ML-r2SCAN+rVV10 predicts that a film of cubic LuPd(100) on monoclinic Pd5B2(100) has a shortest distance across of 2.51 Å.
ML-r2SCAN+rVV10 shifted to the HSE06 gap gives Cs4AtCl3 [Cmmm] a refractive index at 589 nm of 1.67.
ML-r2SCAN+rVV10 predicts that BiF2Br [C2/m] (at 300 K) has a median free path (heat carriers) of 5.5 nm.
ML-r2SCAN predicts that CaPbK2O4 [P2/m] has a formation energy with spin-orbit coupling of -1.85 eV/atom.
ML-r2SCAN+U shifted to the HSE06 gap predicts that Co2NaO6 [Pc] has an onset of direct absorption at 10 per μm of 2.15 eV.
ML-r2SCAN+rVV10 predicts that AlBa3Se4Cl [Pnma] has a gap slope with pressure of -17 meV/GPa.
ML-r2SCAN predicts that La6PtSe4 [Cmcm] has an elastic constant (C11) of 106 GPa.
ML-HSE06 gives Na2W4O13 [C2/m] an estimated least direct gap with spin-orbit coupling of 3.13 eV.
ML-r2SCAN+U and HSE06 gives MgFe2F6 [P42/mnm] an ionic permittivity of 3.63.
ML-r2SCAN+rVV10 predicts that Ba5Zn3 [P4/mmm] has a rms Fermi velocity of 4.45 ×10⁵ m/s.
ML-HSE06 gives As2SeO7 [Pmn21] an estimated least direct gap with spin-orbit coupling of 4.84 eV.
ML-r2SCAN+SOC gives SnBaNa2F8 [I-4m2] a r2SCAN gap with the coupling of 5.76 eV.